# Properties predicted by machine learning for possibly hypothetical materials

With ML-r2SCAN, we obtain for Ta₂Mo₂O₉ in Cmcm, #63 a bulk modulus of 221 GPa.
With ML-r2SCAN, we obtain for HoNdTe₂Br₂O₆ in Pnma, #62 an effective mass of a hole (m*h) of 1.99 mₑ.
Calculations on chalcopyrite GaAlP₂ (at 300 K) with ML-r2SCAN yield a kL (no isotope scattering) of 51 W/(m K).
With ML-r2SCAN, we obtain for NbFeSe₄ (101̄) in P2/c, #13 a surface energy per unit area of 0.09 J m⁻².